These calculated values have been blurred a little, so none is exact.

At the approximate r2SCAN+rVV10 level, the rigid work of separation for HfN(100)/single-layer ZrSe3 (remark: the sheet didn't stay whole) is 2.98 J m⁻².
Next is interstitial Fe diffusion in ordered ferroelectric Hf0.5Zr0.5O2 (triply positive, unpaired electrons: 1) (remark: If the spin changes on the way, to 3 unpaired electrons, the barrier in r2SCAN in the smaller cell could be as low as 2.37 eV; If the spin changes on the way, to 5 unpaired electrons, the barrier in r2SCAN could be as low as 2.23 eV; If the spin changes on the way, to 5 unpaired electrons, the barrier in HSE06 could be as low as 2.06 eV), where approximate DFT-r2SCAN puts the (0 1 0) in-plane migration barrier (upper bound) at 3.27 eV.
If approximate r2SCAN+rVV10 with HSE06 band edges is used for MoSe2(0001) [P6_3/mmc]/SiS2(010) [Ibam], the resulting valence band offset Ev(film) − Ev(substrate) is 1.49 eV.
The relative energy (Si site in bulk-like Si0.75Ge0.25 vs. main interface site) obtained with approximate DFT-r2SCAN for a substitutional Sb impurity (Ge or Si site) at the Si0.75Ge0.25-on-Si(001) interface (1.69·10¹⁴ at./cm²) (remark: the alloy is an ordered stand-in) is about 0.04 eV.
If you need the valence band offset Ev(film) − Ev(substrate) for I4mm Pb2ZrTiO6(110) [perovskite (100)] on Pm-3m BaZrO3(100), approximate r2SCAN+rVV10 with HSE06 band edges gives about 0.75 eV.
For a system consisting of Sb substituting for Si in plane 5 (site 1, 4 Si neighbors) at the a-Mo0.33Si0.67/Si interface, sample 3, the approximate r2SCAN (VASP, relaxed, force limit: 0.01, spin orbit: False) segregation energy ΔE_seg vs. bulk is about -0.6 eV.
Note that the approximate DFT-HSE06 binding energy for neutral pair from neutral constituents (> 0 is attractive) for Sb on Sn's site next to a vacancy of Sn in rutile SnO2 (P42/mnm) (remark: the host may rearrange around Sb_Sn–v_Sn(0); Sb_Sn–v_Sn can rearrange into a lower defect; v_Sn(0) can rearrange into a lower defect; the host may rearrange around v_Sn(0); v_Sn can rearrange into a lower defect) is about 2.18 eV.
The shift in the Schottky barrier for electrons that approximate HSE06 (VASP, unrelaxed, k points: 2) assigns to Ga substituting for Ge in the amorphous layer at the Ti0.33(Si,Ge)0.67/Si0.5Ge0.5 interface (site 6, coordinated by 3 Ti, 1 Ge and 2 Si, sample 3) is 0.09 eV.
The energy difference ΔE for Ge-site substitution in bulk-like Ge, measured from the main interface site that approximate DFT-r2SCAN assigns to carbon replacing germanium or silicon at the interface of Si0.5Ge0.5 grown on (001)-oriented germanium (1.55·10¹⁴ at./cm²) (remark: the alloy is an ordered stand-in) is about 0.19 eV.
The lowest energy found relative to the nearest-neighbour configuration for defects 4.14 Å apart in charge state +1 for the F_O–Ga_Al complex in θ-Al2O3 (C2/m), according to approximate DFT-r2SCAN, is 0.12 eV.
Approximate DFT-HSE06 puts the binding energy for (Mg_Hf–Si_Hf)[0] formed from Mg_Hf[0] + Si_Hf[0] (> 0 is attractive) for the Mg_Hf–Si_Hf complex in monoclinic HfO2 (remark: the host may rearrange around Mg_Hf–Si_Hf(0)) at 0.68 eV.
Estimated p-type Schottky barrier for MoIr on CdSe(0001) (remark: this method failed its lab check) (approximate r2SCAN with HSE06 band edges): 1.70 eV.
The approximate DFT-r2SCAN value of the migration barrier for 3D percolation for Br migration by the interstitial mechanism in C (Fd-3m, diamond-cubic, charge +1) is about 5.7 eV.
Applied to a Σ11(332) Rh GB with C inserted interstitially at position 1, approximate r2SCAN (Ansatz, on a learned potential's structure, grain ang: 15, mesh ang: 48, relaxed ang: 11) gives the ΔE_seg per defect as about -0.25 eV.
Modelling the V_O–V_O complex in tetragonal HfSiO4 (I4_1/amd) with approximate PBE0, one finds that the (4-/3-) CTL above the VBM is about 7.01 eV.
